Crystal  Symmetry  Theory  Remark  Result
La3Pd3Si  C2/m, monoclinic  ML-r²SCAN  -  energy width ΔE of the hyperbolic window 0.000 eV
Nd4Hf23GaFe6Co  Cmme  ML-r²SCAN  4f moments left out  maximum local spin magnetic moment μ_spin within a sphere 1.50 μ_B
Cs2NpSm2O7  C2/c, monoclinic  ML-r²SCAN shifted to the HSE06 gap  -  direct-transition absorption onset at α = 1 × 10⁴ cm⁻¹ 4.68 eV
InGaAsN  P63/m  ML-r²SCAN + spin-orbit coupling  -  spin splitting ΔCB 0.0 meV
CaAgSb  P63/mmc, hexagonal  ML-r²SCAN  -  real dielectric function ε1(633 nm) 24.1
KPrCdZnS4  P3m1, trigonal  ML-HSE  -  refraction index 2.18
Ba4PtAuSe2I5  Cmm2, orthorhombic  ML-r²SCAN+rVV10  -  stiffness coefficient c66 12.9 GPa
LaAlRhBiAs  P4/nmm, tetragonal  ML-r²SCAN  -  Debye-averaged speed of sound 2.32 km/s